Surrogate-model predictions for materials that may not exist (not first-principles results).

## RaLuAgS3 [C2/m]
ML-DFT (r2SCAN) results
predicted band gap: 1.33 eV

## C3Cr2Sc2 [C2/m], neutral Cr monovacancy, Cr-rich
ML-DFT (r2SCAN) results
ΔEf: 3.06 eV